crystal & symmetry & theory & estimated E$_g$,surf [eV] \\
\hline
MgTe(10-10) surface & P6$_3$mc, #186 & ML-r²SCAN+rVV10 & 3.04 \\